The following values are all machine-learning estimates of the named functional's results, rather than calculations or measurements. Some random noise has been added.

As for Se occupying one Si site in the first coordination shell of an interstitial Ru atom in silicon, the pair binding strength (energy by which the neutral pair lies below its separate neutral constituents) with ML-HSE06 comes out at 0.9 eV.
The film-substrate work of separation (including relaxation, with the impurity remaining on the surface where it is more stable) for TiAl(101) on β-YF3-type YF3(010) with a sheet density of 1.4e15 F atoms per cm² between them (remark: not checked against measurements), according to ML-r2SCAN, is 0.02 J/m2.
As for TiGe2 (C54) on Si(111) with one Zn atom in an interstitial position at the interface (remark: an idealized interface), the dopant segregation energy with ML-r2SCAN comes out at -2.24 eV.
Using ML-HSE06, we find that the pair dissociation energy (energy needed to split the neutral pair into isolated neutral defects) for vanadium on the Si sublattice and Ga at a site normally held by Si on neighbouring sites in SiGe, ordered as zinc blende (the real alloy is random) is about 1.24 eV.
For reference, the ML-r2SCAN segregation energy (negative when the best interface site is more stable than a site inside the semiconductor) for a substitutional Al atom at the junction of CoSi2 and SiGe(001) (remark: an idealized interface) is -0.60 eV.
For a system consisting of SiGe (F-43m) with the Sc_i defect sitting right next to substitutional Br on the Ge site, the ML-HSE06 pair stabilization energy (energy saved by combining two neutral defects into a neutral complex) is 2.6 eV.
The ML-HSE06 result for the neutral-pair binding energy (positive when the pair is more stable than its separate neutral parts) of substitutional C on the O site adjacent to H on the O sublattice in β-Ga2O3 is -0.46 eV.
When a complex of Se substituting for O and the Se-on-O substitution at nearest-neighbour separation in Al2O3 (R-3c) is treated with ML-HSE06, the binding energy (neutral pair relative to its separate neutral parts, positive if bound) is -0.4 eV.
At the ML-HSE06 level, the defect binding energy (pair and separate parts all uncharged, positive means bound) for the Cr_i defect next to Ag substituting for Si in Si is 1.9 eV.
Result for SiGe with substitutional H on the Ge site sitting right next to Fe on the Si sublattice (remark: all defects neutral), ML-HSE06 level, binding energy: 2.12 eV.
The ML-r2SCAN value of the relaxed separation work for Fe(110) deposited over 3.7e14 O atoms per square centimetre on monoclinic tungsten trioxide-type WO3(001) (remark: not checked against measurements) is about 1.0 J/m².
The ML-r2SCAN number for the segregation energy (final minus initial energy as the dopant leaves the semiconductor interior for the best interface site) of YZn3 on Si(110) with interstitial Pd at the interface (remark: an idealized interface) is -2.2 eV.
ML-r2SCAN predicts the relaxed work of separation for Cd(0001) on B-ended CuAl2-type Ta2B(001) with 2.0e14 F atoms per square centimetre between them (remark: not checked against measurements) to be 1.08 J/m2.
System: a film of Sn(100) on PdCoO2(01-12) (delafossite structure) with 0.92 ML of F at the interface (remark: not checked against measurements); functional: ML-r2SCAN; relaxed separation work (lower of the values for leaving the impurity on the film or on the substrate): 1.09 J/m2.
We consider the first-neighbour pair formed by one Ti atom in an interstitial position and Si substituting for O in θ-Al2O3, for which the ML-HSE06 binding energy (energy released when two neutral defects form a neutral pair) is 4.1 eV.
With ML-HSE06, the association energy (energy released on pairing, with all species neutral) for a pair of adjacent defects in silicon comprising one F atom in an interstitial position and a single Nb atom replacing Si is 1.7 eV.
[ML-HSE06] The pair binding energy for the first-neighbour pair formed by an interstitial Pd atom and Au at an interstitial site in orthorhombic Si2N2O (remark: all defects neutral) is 3.2 eV.
If you need the pair binding energy for an empty Be lattice site with the Cr_i defect as its nearest neighbour in wurtzite BeO (remark: all defects neutral), ML-HSE06 gives 12.3 eV.
